A fitted model's guesses for known or invented materials (not calculations).

With ML-r2SCAN+rVV10, we obtain for amorphous Al85Ba15 oxide (remark: a learned potential made the glass) an elastic modulus of 109 GPa.
Calculations on amorphous Bi59Nb18W16Ta7 oxide with ML-r2SCAN+rVV10 (remark: a learned potential made the glass) yield an elastic modulus of 50.0 GPa.
With ML-r2SCAN+rVV10, we obtain for a-Lu₂O₃–MgO–SnO₂ (43.9 mol% Lu₂O₃, 40.3 mol% MgO, 15.8 mol% SnO₂) (remark: a learned potential made the glass) an elastic modulus of 123 GPa.
Calculations on SiYLaON glass (16.5 at.% Si, 12.2 at.% Y, 10.6 at.% La, 47.3 at.% O and 13.3 at.% N) with ML-r2SCAN+rVV10 (remark: a learned potential made the glass) yield an elastic modulus of 97 GPa.
Calculations on a-Ta₂O₅–Sc₂O₃–MgO (86.5 mol% Ta₂O₅, 5.8 mol% Sc₂O₃, 7.7 mol% MgO) with ML-r2SCAN+rVV10 (remark: a learned potential made the glass) yield an elastic modulus of 94 GPa.
With ML-r2SCAN+rVV10, we obtain for a-Ge₄₆As₃₀S₂₄ (at.%) (remark: a learned potential made the glass) an elastic modulus of 47.2 GPa.
With ML-r2SCAN+rVV10, we obtain for a-Sb₂₈Te₃₈Se₃₄ (at.%) (remark: a learned potential made the glass) an elastic modulus of 20.2 GPa.
With ML-r2SCAN+rVV10, we obtain for amorphous S31Ge18Se51 (remark: a learned potential made the glass) an elastic modulus of 11.8 GPa.
With ML-r2SCAN+rVV10, we obtain for a-TiO₂–ZrO₂–La₂O₃ (49.4 mol% TiO₂, 35.6 mol% ZrO₂, 14.9 mol% La₂O₃) (remark: a learned potential made the glass) an elastic modulus of 112 GPa.
With ML-r2SCAN+rVV10, we obtain for amorphous Ti63Te37 oxide (remark: a learned potential made the glass) an elastic modulus of 76 GPa.
With ML-r2SCAN+rVV10, we obtain for a-Si₀.₆₉Ta₀.₂₉Ca₀.₀₂O₁.₂₇N₀.₅₇ (remark: a learned potential made the glass) an elastic modulus of 109 GPa.
Calculations on a-Co₄₉Si₁₆N₁₉H₁₆ (at.%, ρ = 2.801 g/cm³) with ML-r2SCAN+rVV10 (remark: a learned potential made the glass) yield an elastic modulus of 253 GPa.